Approximate values: calculated results with some random noise added.

The table lists the approximate r²SCAN with HSE06 band edges E_F − E_v at the interface for the PdSn/InAlP₂(110) contact (remark: this method failed its lab check) as 0.95 eV.
With exchange and correlation described by approximate r²SCAN with HSE06 band edges, the E_F − E_v at the interface for the YGa₂/diamond(111) contact (remark: this method failed its lab check) is 1.6 eV.
The table lists the approximate r²SCAN+rVV10 with HSE06 band edges E_F − E_v at the interface for monolayer bismuth oxyiodide supported on palladium(111) (remark: this method failed a lab check: a barrier's change between two contacts, against spectra) as 2.12 eV.
Within approximate r²SCAN with HSE06 band edges, the E_F − E_v at the interface for YS on 4H-SiC(000-1) (remark: this method failed its lab check) comes to 0.0 eV.
The approximate r²SCAN with hybrid band edges valence-band offset ΔE_v (hole barrier) for the gallium nitride–AlPrO₃ interface (remark: a learned potential made the glass; 4f levels left out) is about 0.7 eV.
